Estimated by a model fitted to DFT

When La(001) on NaF(001) (rock salt structure) is calculated with estimated r²SCAN+rVV10 (remark: this method failed a lab check: a work of adhesion's change between two substrates), the work of separation is 0.36 J/m².
When the orthorhombic Ag$_{2}$BaSnS$_{4}$(100)/monoclinic As$_{2}$Te$_{3}$(001) interface is calculated with estimated r²SCAN+rVV10, the work of separation is 0.32 J/m².
We ran estimated r²SCAN+rVV10 on the cubic Si(110)/β-NaN$_{3}$(11$\bar{2}$0) interface and found that its work of separation is 0.86 J/m².
When the rhombohedral B$_{13}$C$_{2}$(0001)/rhombohedral Fe$_{2}$O$_{3}$(01$\bar{1}$2) interface is calculated with estimated r²SCAN+rVV10 (remark: this method failed a lab check: work of separation), the work of separation is 3.81 J/m².
When Pm-3m SmRh(100) on Fm-3m NaCl(110) is calculated with estimated r²SCAN+rVV10 (remark: this method failed a lab check: work of separation), the work of separation is 0.74 J/m².
We ran estimated r²SCAN+rVV10 on the hexagonal WC(10$\bar{1}$0)/cubic VH$_{2}$(110) interface and found that its work of separation is 4.36 J/m².
When P42/mnm CrO2(110) on F-43m CuI(110) is calculated with estimated r²SCAN+rVV10 (remark: this method failed a lab check: work of separation), the work of separation is 0.94 J/m².
When the tetragonal Ta$_{3}$B$_{2}$(111)/Heusler Co$_{2}$MnGe(111) interface is calculated with estimated r²SCAN+rVV10, the work of separation is 5.32 J/m².
We ran estimated r²SCAN+rVV10 on Fm-3m HfB12(111) on Fm-3m NdN(100) (remark: this method failed a lab check: work of separation) and found that its work of separation is 2.46 J/m².
We ran estimated r²SCAN+rVV10 on P63/mmc NiSb(0001) on I4/mmm Bi2O2Te(101) (remark: this method failed a lab check: work of separation) and found that its work of separation is 1.71 J/m².
We ran estimated r²SCAN+rVV10 on Fm-3m Fe3Al(100) on Pn-3m SiC2N4(100) (remark: this method failed a lab check: work of separation) and found that its work of separation is 1.05 J/m².
We ran estimated r²SCAN+rVV10 on the fluorite ThO$_{2}$(111)/trigonal Se(10$\bar{1}$0) interface and found that its work of separation is 0.38 J/m².
We ran estimated r²SCAN+rVV10 on the tetragonal CdSnAs$_{2}$(110)/cubic Rb$_{2}$Te(110) interface and found that its work of separation is 0.49 J/m².
When the trigonal Ta$_{2}$C(0001)/rhombohedral YOF(0001) interface is calculated with estimated r²SCAN+rVV10 (remark: this method failed a lab check: work of separation), the work of separation is 0.69 J/m².
When the tetragonal Hf$_{3}$Si$_{2}$(100)/orthorhombic GeS(001) interface is calculated with estimated r²SCAN+rVV10 (remark: this method failed a lab check: work of separation), the work of separation is 2.71 J/m².
When the orthorhombic BaSiN$_{2}$(010)/rhombohedral InF$_{3}$(01$\bar{1}$2) interface is calculated with estimated r²SCAN+rVV10, the work of separation is 0.75 J/m².
We ran estimated r²SCAN+rVV10 on Fm-3m NbC(100) on I4/mmm Ba4As2O(001) (remark: this method failed a lab check: work of separation) and found that its work of separation is 0.77 J/m².
We ran estimated r²SCAN+rVV10 on the orthorhombic Mo$_{2}$C(101)/C15 PrMg$_{2}$(111) interface and found that its work of separation is 3.36 J/m².
We ran estimated r²SCAN+rVV10 on the orthorhombic CaAg(010)/cubic TiC(100) interface and found that its work of separation is 1.64 J/m².
When the orthorhombic IrSi(101)/zinc-blende ZnTe(110) interface is calculated with estimated r²SCAN+rVV10 (remark: this method failed a lab check: work of separation), the work of separation is 1.05 J/m².
We ran estimated r²SCAN+rVV10 on the cubic RuAl(100)/rhombohedral Ni$_{3}$C(11$\bar{2}$3) interface and found that its work of separation is 4.77 J/m².
We ran estimated r²SCAN+rVV10 on the cubic SrTl(111)/tetragonal Ta$_{5}$Si$_{3}$(101) interface and found that its work of separation is 2.12 J/m².
We ran estimated r²SCAN+rVV10 on the cubic InP(111)A/antifluorite Be$_{2}$C(111) interface and found that its work of separation is 0.59 J/m².
When the rock-salt KF(100)/monoclinic SrSiO$_{3}$(100) interface is calculated with estimated r²SCAN+rVV10, the work of separation is 0.55 J/m².
When Fd-3m HfMo2(100) on R-3m SrZrN2(10-14) is calculated with estimated r²SCAN+rVV10 (remark: this method failed a lab check: work of separation), the work of separation is 1.97 J/m².
We ran estimated r²SCAN+rVV10 on the D03 Fe$_{3}$Al(100)/orthorhombic GaO$_{2}$H(100) interface (remark: this method failed a lab check: work of separation) and found that its work of separation is 1.26 J/m².
When the zinc-blende ZnTe(110)/cubic ZnS(110) interface is calculated with estimated r²SCAN+rVV10, the work of separation is 0.2 J/m².
When the hexagonal LiPd(10$\bar{1}$1)/rock-salt MgO(100) interface is calculated with estimated r²SCAN+rVV10 (remark: this method failed a lab check: work of separation), the work of separation is 0.81 J/m².
When the bcc W(110)/cubic RbGeI$_{3}$(110) interface is calculated with estimated r²SCAN+rVV10 (remark: this method failed a lab check: work of separation), the work of separation is 1.45 J/m².
When the orthorhombic PtSi(011)/antifluorite Na$_{2}$O(111) interface is calculated with estimated r²SCAN+rVV10 (remark: this method failed a lab check: work of separation), the work of separation is 1.7 J/m².
We ran estimated r²SCAN+rVV10 on the orthorhombic Pt$_{3}$Ge$_{2}$(001)/rhombohedral SbI$_{3}$(0001) interface (remark: this method failed a lab check: work of separation) and found that its work of separation is 0.36 J/m².
When Pt(001)/CoSi(110) (FeSi structure) is calculated with estimated r²SCAN+rVV10 (remark: this method has passed no lab check, and failed one on pairs that react), the work of separation is 4.2 J/m².